Estimated by a model fitted to DFT

Compound  Functional  Remark  Work of separation [J m⁻²]
tetragonal Ti4O5(001) on tetragonal CaO2(001)  surrogate r2SCAN+rVV10  this method failed a lab check: work of separation  5.8